# Values estimated by a neural network for known or invented materials (not calculations)

Calculations on Cs3MgHg2F9 [R3] with ML-r²SCAN yield a mh* of 2.78 m_e.